These calculated values have been blurred a little, so none is exact

Crystal & Space group & Case & Method & Remark & Result \\
\hline
HfO2 & - & interstitially diffusing Ti carrying total charge +2, polar orthorhombic, unpaired electrons: 2 & approximate r2SCAN & r2SCAN's barrier changed by +0.40 eV from the smaller supercell to the larger, so it may not be converged in the cell's size; If the spin changes on the way, to 0 unpaired electrons, the barrier in r2SCAN could be as low as 2.57 eV & rate-limiting migration barrier (along [0 0 1]) 2.71 eV \\
GaSb & - & interstitial Br carrying total charge -1, zinc-blende & approximate r2SCAN & In r2SCAN, at the highest saddle, a mostly filled level lies 0.26 eV above the host's conduction edge, so with that method's gap the defect may not hold this charge there & energy barrier for diffusion (excluding formation) (in all three dimensions) 0.46 eV \\
bixbyite Y2O3 & - & In_Y–V_Y complex in the -3 charge state & approximate r2SCAN & - & migration barrier (in all three dimensions) 2.68 eV \\
C & - & +1 state of interstitial Cl, diamond-cubic & approximate HSE06 & - & migration barrier (in all three dimensions) 0.34 eV \\
InGaZnO4 & - & Sn interstitial in charge state +2, ordered crystalline & approximate r2SCAN & r2SCAN's barrier changed by -0.48 eV from the smaller supercell to the larger, so it may not be converged in the cell's size; In r2SCAN a form with the displaced host atom further from the guest, or the host further rearranged, lies up to 0.3 eV below the lowest compact form & migration enthalpy (along [0 1 0]) 1.29 eV \\
bcc Nb & - & Co(Nb) diffusing via V(Nb) & approximate r2SCAN & - & migration barrier (in all three dimensions) 1.74 eV \\
TiO2 & - & interstitially diffusing Ag carrying total charge +1, anatase & approximate HSE06 & - & migration enthalpy (in all three dimensions) 0.88 eV \\
SiC & P63mc & Sn(i)(+2), 4H & approximate r2SCAN & - & activation energy for migration (within the (0 0 1) plane) 3.72 eV \\
AlAs & F-43m & Ga in interstitial configuration carrying total charge +1, zinc-blende & approximate r2SCAN & - & rate-limiting migration barrier (in all three dimensions) 1.47 eV \\
Cu2O & Pn-3m & Co in interstitial configuration, q = 0, cuprite, unpaired electrons: 3 & approximate HSE06 & The search reached its limit of time before it had tried every likely hop, so a lower path is likelier than usual; Not every hop of the path was converged in the final supercell & migration barrier (in all three dimensions) 1.2 eV \\
TaC & - & Pt_Ta-V_Ta pair, rock-salt & approximate r2SCAN & The search reached its limit of time before it had tried every likely hop, so a lower path is likelier than usual; The lowest form has the vacancy as far from the guest as the definition allows, so they may repel, and be kept together only by the definition & migration barrier (in all three dimensions) 4.23 eV \\
AlN & - & +3 state of interstitial B, wurtzite & approximate r2SCAN & - & energy barrier for diffusion (excluding formation) (within the (0 0 1) plane) 1.04 eV \\
wurtzite GaN & - & -4 state of the Be_Ga–V_Ga complex & approximate r2SCAN & The guest and the vacancy have formal charges of one sign, so they may repel, and be kept together only by the definition & migration barrier (within the (0 0 1) plane) 1.85 eV \\
zinc-blende InP & - & interstitially diffusing C [0], unpaired electrons: 2 & approximate r2SCAN & If the spin changes on the way, to 0 unpaired electrons, the barrier in r2SCAN could be as low as 1.05 eV; If the spin changes on the way, to 0 unpaired electrons, the barrier in HSE06 could be as low as 1.12 eV & migration barrier (in all three dimensions) 1.23 eV \\
BeO & P63mc & mobile interstitial Hf in charge state +4, wurtzite & approximate r2SCAN & - & energy barrier for diffusion (excluding formation) (within the (0 0 1) plane) 1.72 eV \\
Al2O3 & - & +2 state of interstitial Mg atoms, θ-phase & approximate r2SCAN & - & rate-limiting migration barrier (along [0 1 0]) 0.27 eV \\